| Crystal | Symmetry | Case | Theory | Remark | Result |
|---|---|---|---|---|---|
| Cu6 S9 Si2 Ti1 | #44 | neutral vacancy on the Si sublattice (VSi), μ_Si at the Si-rich limit | ML-r²SCAN | - | formation energy E_f 3.61 eV |
| BaₓPb₁₋ₓHfO₃ (x = 0.5)/KNbO₃ heterostructure (substrate: PbSnO₃(001)) | - | - | an ML model of a dielectric-dependent hybrid + SOC | this method failed a lab check | conduction band offset ΔE_c (positive if lower in Ba₀.₅Pb₀.₅HfO₃) -1.77 eV |
| Fm-3m PbS(100) on R-3m Bi2Te3(0001) | - | - | ML-r2SCAN+rVV10 with HSE06 band edges | - | valence band offset ΔE_v (positive if lower in Bi₂Te₃) 0.87 eV |
| Ba₃W₂O₉(112̄3) (R3̄c)/WP₂(010) (Cmc2₁) interface | - | - | ML-r2SCAN+rVV10 | this method failed a lab check | work of separation (WoS) 0.65 J/m^2 |
| Cu13 Zn3 | #38 | - | ML-r²SCAN | - | bulk modulus B_0 152 GPa |
| Ni1 O6 Sr2 W1 | #14 | - | ML-r2SCAN+U | - | shear elastic modulus 70 GPa |
| K1 O9 Pa3 Tl2 | #2 | - | ML-r²SCAN | - | shear elastic modulus 30.0 GPa |
| C2 Mo1 Ti1 | #141 | (101) slab | ML-r²SCAN | - | E_vac − E_F 3.50 eV |
| Bi₂O₂Se(101) (I4/mmm)/SnO₂(100) (P4₂/mnm) interface | - | - | ML-r2SCAN+rVV10 | this method failed a lab check | work of separation (WoS) 0.44 J/m^2 |
| SbMg2NbO6 | Cmcm | (010) surface, from the bulk band edges | ML-HSE06 | - | ionization potential 6.90 eV |
| TaO₁.₈₂N₀.₄₅ in contact with ML WS₂ | - | - | ML-r2SCAN with hybrid band edges | a learned potential made the glass; this method failed a lab check | conduction band offset (CBO, Ta₁O₁.₈₂N₀.₄₅ relative to WS₂) 0.40 eV |
| Ag2CuF8 | Cmmm | - | ML-r2SCAN+U | - | shear elastic modulus 18.8 GPa |